These calculated values have been blurred a little, so none is exact

Compound; Space group; System; Theory; Remark; Result
La2O3; P-3m1; Na_i(+1), hexagonal; approximate r2SCAN; -; migration barrier (within the (0 0 1) plane) 1.43 eV
GeO2; P42/mnm; interstitial Pt atoms in the +2 charge state, rutile; approximate HSE06; -; migration barrier (along [0 0 1]) 1.75 eV
NiSi2; -; interstitial N atom, fluorite-type; approximate r2SCAN; The final single points moved r2SCAN's barrier by +0.14 eV, so it depends on the k-points, or on which electronic state a run finds; migration barrier (in all three dimensions) 0.38 eV
α-Al2O3; -; Ga substituting Al and migrating via a Al vacancy with charge -3; approximate r2SCAN; -; rate-limiting migration barrier (in all three dimensions) 2.06 eV
ZnTe; -; Be interstitial [+2], zinc-blende; approximate HSE06; -; hopping barrier for long-range diffusion (in all three dimensions) 0.75 eV
zinc-blende ZnSe; -; W in interstitial configuration with charge +1, unpaired electrons: 1; approximate r2SCAN; "The search reached its limit of time before it had tried every likely hop, so a lower path is likelier than usual; If the spin changes on the way, to 3 unpaired electrons, the barrier in r2SCAN could be as low as 0.72 eV"; energy barrier for diffusion (excluding formation) (in all three dimensions) 1.16 eV
BeO; P63mc; migration of interstitial B, wurtzite, charge -1; approximate HSE06; -; hopping barrier for long-range diffusion (within the (0 0 1) plane) 0.38 eV
GaP; F-43m; Ag_i in charge state +1, zinc-blende; approximate r2SCAN; -; migration barrier (in all three dimensions) 0.68 eV
YF3; Pnma; As migration by the interstitial mechanism, orthorhombic, charge -1; approximate HSE06; -; activation energy for migration (in all three dimensions) 1.09 eV
rock-salt ZrN; -; Ru_Zr–V_Zr complex; approximate r2SCAN; The lowest form has the vacancy as far from the guest as the definition allows, so they may repel, and be kept together only by the definition; activation energy for migration (in all three dimensions) 2.75 eV
rhombohedral LaAlO3; -; As interstitial carrying total charge -1; approximate r2SCAN; r2SCAN's barrier changed by -0.35 eV from the smaller supercell to the larger, so it may not be converged in the cell's size; energy barrier for diffusion (excluding formation) (in all three dimensions) 1.31 eV
Y2O3; -; Y-site Mg with an adjacent Y vacancy in the -4 charge state, bixbyite; approximate r2SCAN; The guest and the vacancy have formal charges of one sign, so they may repel, and be kept together only by the definition; migration barrier (in all three dimensions) 2.43 eV
AlAs; F-43m; Li interstitial, q = +1, zinc-blende; approximate r2SCAN; -; migration enthalpy (in all three dimensions) 0.33 eV
Ir; Fm-3m; Sn on the Ir site paired with a Ir vacancy, fcc; approximate r2SCAN; -; migration enthalpy (in all three dimensions) 2.85 eV
tetragonal SrTiO3; -; interstitial B atom carrying total charge +3; approximate r2SCAN; -; migration barrier (in all three dimensions) 1.95 eV
Si; -; As(Si) diffusing via V(Si) [-1], diamond-cubic, unpaired electrons: 2; approximate r2SCAN; "If the spin changes on the way, to 0 unpaired electrons, the barrier in r2SCAN could be as low as 1.15 eV; If the spin changes on the way, to 0 unpaired electrons, the barrier in HSE06 could be as low as 1.19 eV"; energy barrier for diffusion (excluding formation) (in all three dimensions) 1.16 eV
bulk 2H-MoS2; -; Pd on interstitial sites in the 0 charge state; approximate r2SCAN; -; kinetic barrier to long-range diffusion (within the (0 0 1) plane) 0.59 eV
cubic BN; -; interstitial Mn atom [0], unpaired electrons: 1; approximate r2SCAN; "If the spin changes on the way, to 3 unpaired electrons, the barrier in r2SCAN could be as low as 1.60 eV; If the spin changes on the way, to 3 unpaired electrons, the barrier in HSE06 could be as low as 1.38 eV"; energy barrier for diffusion (excluding formation) (in all three dimensions) 2.11 eV
ZrO2; P21/c; indium migration by the vacancy mechanism, monoclinic, on Zr's site, paired with a vacancy of Zr, charge -5; approximate r2SCAN; The guest and the vacancy have formal charges of one sign, so they may repel, and be kept together only by the definition; kinetic barrier to long-range diffusion (along [0 0 1]) 1.52 eV
Y3Al5O12; Ia-3d; interstitial germanium diffusion, garnet, charge +2; approximate HSE06; -; migration enthalpy (along [1 1 -1]) 0.79 eV
AlN; P63mc; interstitial chromium diffusion, wurtzite, charge +3, unpaired electrons: 3; approximate HSE06; -; migration enthalpy (within the (0 0 1) plane) 2.3 eV
bcc Ta; -; Al on Ta moving with a neighbouring V_Ta; approximate r2SCAN; -; migration enthalpy (in all three dimensions) 0.93 eV
HfO2; Pca21; titanium migration by the interstitial mechanism, polar orthorhombic, charge +2, unpaired electrons: 2; approximate HSE06; "r2SCAN's barrier changed by +0.40 eV from the smaller supercell to the larger, so it may not be converged in the cell's size; If the spin changes on the way, to 0 unpaired electrons, the barrier in r2SCAN could be as low as 2.57 eV"; migration barrier (along [0 0 1]) 3.21 eV
CdTe; -; Na_i^+1, zinc-blende; approximate HSE06; -; migration energy (in all three dimensions) 0.46 eV
GaSb; F-43m; -3 state of vacancy-assisted Y on Ga sites (with V_Ga), zinc-blende; approximate HSE06; The lowest form's or the saddle's largest moves, in the smaller cell and then in HSE06, add up to over 0.8 Å, so HSE06's value is less sure; kinetic barrier to long-range diffusion (in all three dimensions) 1.99 eV
CaF2; Fm-3m; Mg migration by the interstitial mechanism, fluorite-type, charge +2; approximate HSE06; -; migration barrier (in all three dimensions) 1.97 eV
ZnO; -; Cu_Zn + V_Zn complex, q = -2, wurtzite, unpaired electrons: 1; approximate HSE06; -; kinetic barrier to long-range diffusion (within the (0 0 1) plane) 0.76 eV
TiO2; P42/mnm; 0 state of C_O + V_O complex, rutile; approximate r2SCAN; The test that the top is a first-order saddle didn't settle; activation energy for migration (in all three dimensions) 1.79 eV
Si2N2O; Cmc21; diffusing Ti interstitials carrying total charge +2, orthorhombic, unpaired electrons: 2; approximate r2SCAN; -; migration energy (along [0 0 1]) 1.1 eV